Estimated by a model fitted to DFT

ML-DFT-HSE06 gives a complex of Se incorporated on the P sublattice and C incorporated on the P sublattice (Se_P–C_P) in zincblende gallium monophosphide a binding energy (positive if they attract) (Fermi level at the valence band's top) of 0.39 eV.
ML-estimated DFT-HSE06 predicts that N on O's site next to N on O's site in cubic Y2O3 (Ia-3) has a binding energy (positive if they attract) (N_O(+1) + N_O(+2) → N_O–N_O(+3)) of 3.44 eV.
ML-predicted DFT-HSE06 predicts that a complex of interstitial H and Fe incorporated on the Sc sublattice (H_i–Fe_Sc) in cubic scandium sesquioxide (Ia-3) has a binding energy (positive if they attract) (Fe_Sc(+2) + H_i(+1) → Fe_Sc–H_i(+3)) of -0.44 eV.
surrogate DFT-HSE06 gives a complex of Mg incorporated on the Ti sublattice and Fe incorporated on the Ti sublattice (Mg_Ti–Fe_Ti) in anatase (titanium(IV) oxide) a binding energy (positive if they attract) (Fermi level at mid-gap) of -0.17 eV.